Estimated by a model fitted to DFT

{"formula": "monoclinic HfO2", "sg": "P21/c", "case": "1NN complex of an extra Na atom between lattice sites with Nb at a site normally held by Hf", "xc": "ML-HSE06", "remark": "shallow levels aren't counted", "E(+2/+1) − E_VBM [eV]": 3.49}
{"formula": "SiC", "case": "Ti_C–V_C complex [+1], 3C", "xc": "ML-r2SCAN", "migration barrier [eV]": 5.96}